1. triclinic C4H10Se4Si (space group P1): ML-r²SCAN+rVV10 hole effective mass mp* 3.4 m_0